Q: What does ML-r2SCAN give for an orthorhombic Ti3Pt2Al2(021) slab (Cmmm)?
A: The electron work function is 4.12 eV.

Q: What does ML-r2SCAN+rVV10 give for an indium (101) coating on thorium dioxide (110) (remark: this method failed a lab check)?
A: The interface separation energy is 0.89 J m⁻².

Task: estimate the ML-HSE06 result for the point defect V_O in cubic Ba3Ta2Nb4N8O6 (Pm-3m) (remark: further charges may be stable).
Answer: donor level (+/0) above Ev 1.35 eV

Task: estimate the ML-r2SCAN+U result for AmPO4 (P21/c) (at 300 K).
Answer: lattice thermal conductivity without isotope scattering 2.71 W/(m K)

Task: estimate the ML-r2SCAN+rVV10 result for amorphous La0.68Mg0.14Hf0.12Sc0.06O1.49 (remark: a learned potential made the glass).
Answer: ΔEf -3.60 eV atom⁻¹

Q: What does ML-r2SCAN give for a triclinic Hf7SnO16(1-10) slab (P-1)?
A: The surface formation energy is 1.36 J m⁻².

Q: What does ML-r2SCAN+rVV10 with HSE06 band edges give for cubic zinc diselenide (110) covered by orthorhombic Ca3VN3 (001)?
A: The Ev(Ca3VN3) - Ev(ZnSe2) is -0.07 eV.

Q: What does ML-r2SCAN give for orthorhombic SrZnAsF (Pbca) (absolute temperature 300 K)?
A: The lattice thermal conductivity without isotope scattering is 3.00 W/(m K).

Q: What does ML-r2SCAN+rVV10 give for Al2NbO5 (P21/c)?
A: The me* is 3.2 m_e.

Q: What does ML-r2SCAN+rVV10 give for the zirconium silicon sulfide–tin monoxide monolayer interface?
A: The work of adhesion W_adh for rigid separation is 0.26 J m⁻².

Q: What does ML-r2SCAN give for monoclinic GdAl23TiSi5O48 (Pm)?
A: The mean linear CTE at 300 K is 4.2 ppm/°C.

Task: estimate the ML-r2SCAN+rVV10 result for monoclinic PrSBr (P21/c).
Answer: isotopically pure average lattice thermal conductivity at 300 K (r2SCAN, BTE) 1.70 W/(m K)

Q: What does ML-r2SCAN+rVV10 give for amorphous Si22Sb6Se72 (remark: a learned potential made the glass)?
A: The ΔEf is -0.28 eV atom⁻¹.

Task: estimate the ML-r2SCAN result for monoclinic Nb4GaTe5 (C2/m).
Answer: shear elastic modulus 34.4 GPa

Task: estimate the ML-r2SCAN result for magnesium diboride on silicon (001), with Au segregation.
Answer: areal energy density of the interface 0.91 J m⁻²

Q: What does ML-r2SCAN give for triclinic CsMgNb2AsO9 (P-1)?
A: The valence-band hole effective mass is 10.8 m_e.